These calculated values have been blurred a little, so none is exact

1. 4H-SiC [P63mc], F on the C sublattice and C substituting for Si on neighbouring sites: approximate HSE06 fixed-charge binding energy for C_Si(0) + F_C(+3) → C_Si–F_C(+3) 1.89 eV
2. alpha-Al2O3 [R-3c], nearest-neighbor pair of a vacant Al site and Ca replacing an Al atom: approximate HSE06 (remark: Ca_Al–v_Al(-1) can rearrange into a lower defect; Ca_Al–v_Al can rearrange into a lower defect; v_Al can rearrange into a lower defect) association energy for Ca_Al(-1) + v_Al(0) → Ca_Al–v_Al(-1) 1.03 eV